Please note that all values here are machine-learned estimates of the indicated method's results, not actual calculations or measurements. Some random noise has been added.

Modelling the Sc interstitial at the interface that germanium(110) forms with C₄₉-TiSi₂ (remark: an idealized interface) with ML-predicted r2SCAN, one finds that the segregation energy (minimum dopant energy over interface sites minus its energy within the semiconductor) is -2.61 eV.
ML-predicted HSE06 puts the pair binding strength (energy by which the neutral pair lies below its separate neutral constituents) for As substituting for W as a nearest neighbour of an extra N atom on the monolayer in tungsten disulfide monolayer at 1.6 eV.
As for the Ni–N complex (Ni$_{Ge}$–N$_{i}$) in zinc-blende Si$_{0.5}$Ge$_{0.5}$ (alloy in an ordered configuration), the pairing energy for neutral pair from neutral constituents (positive = bound) with ML-predicted HSE06 comes out at 1.2 eV.
Here the minimum segregation energy (interface minus semiconductor interior, at the most favourable site) for one vanadium atom in an interstitial position at the interface of hafnium nitride on silicon(110) (remark: an idealized interface) is given by ML-predicted r2SCAN as -2.6 eV.
[ML-predicted r2SCAN] The interface segregation energy (lowest-energy interface site minus semiconductor bulk site) for the Sc_i defect sitting between the a-Zr₀.₉Al₀.₁O₁.₉₅ film and the silicon(001) surface (remark: an idealized interface; a learned potential made the glass) is -3.18 eV.
The ML-predicted HSE06 data give the binding energy (positive if they attract) (between neutral defects) for the complex formed by a P-for-Ge substitution and a N-for-Ge substitution in zinc-blende Si0.5Ge0.5 (chemically ordered alloy) as 0.6 eV.
ML-predicted HSE06 predicts the binding energy of the complex (neutral defects, positive = bound) for the manganese-nickel pair ($\mathrm{Mn_{i}}$–$\mathrm{Ni_{Ge}}$) in diamond-cubic Ge (Fd$\bar{3}$m, #227) to be 1.9 eV.
ML-predicted HSE06 predicts the binding energy (positive if they attract) (between neutral defects) for a complex of substitutional titanium and a vanadium interstitial in Si to be 1.8 eV.
